Estimated by a model fitted to DFT

compound & method & remark & work of separation [J/m²] \\
\hline
C2/m Hf2Te(001) on Cmcm HfGe2(010) & estimated r2SCAN+rVV10 & - & 1.76 \\
Chevrel-phase Mo$_{3}$Te$_{4}$ (01-12) on a monoclinic Nb$_{2}$Se$_{3}$ (10-1) substrate & estimated r2SCAN+rVV10 & - & 0.46 \\
I-42d MgSiAs2(101) on I-4 ZnGa2Te4(001) & estimated r2SCAN+rVV10 & - & 1.06 \\
hexagonal BaAg$_{5}$ (10-10) on an orthorhombic Nb$_{3}$B$_{4}$ (001) substrate & estimated r2SCAN+rVV10 & - & 2.66 \\
P63/mmc Co(0001) on Fm-3m Cs2PtCl6(111) & estimated r2SCAN+rVV10 & this method failed a lab check: work of separation & 0.7 \\
orthorhombic SrNbO$_{3}$ (010) on a tetragonal FePt (001) substrate & estimated r2SCAN+rVV10 & - & 3.03 \\
ZrN (001)/Ca (001) interface & estimated r2SCAN+rVV10 & this method has passed no lab check, and failed one on pairs that react & 1.3 \\
P-421c Pd4Se(001) on Fd-3m PrPt2(100) & estimated r2SCAN+rVV10 & - & 3.95 \\